Estimates, from a fitted model

# ML-estimated refractive index; ML-estimated melting temperature [kelvins]
AlTiKO₄, 1.67, 1549
F2, 1.41, 78.0
CaN₂H₆Cl₂, 1.60, 652
Fe₁.₉₂₆P₀.₀₄₃₄As₀.₀₀₀₉O₃, 2.71, 1713
K2Lu2SnI12, 2.04, 731
P4/nmm NiBrF, 1.91, 1117
As0.95Ge0.05, 4.16, 799
Fm3̄m Cs₂SnI₄.₉Br₁.₁, 2.02, 730